These calculated values have been blurred a little, so none is exact

crystal	symmetry	system	theory	result
InGaZnO4	P2/m	Si on Ga's site next to Zn on Ga's site, an ordered alloy	approximate HSE06	binding energy (positive if they attract) (Si_Ga(+1) + Zn_Ga(-1) → Si_Ga–Zn_Ga(0)) 0.91 eV
bixbyite Y2O3	-	Si in place of one Y atom beside a F atom occupying an O site	approximate HSE06	binding energy with pair and constituents neutral 2.03 eV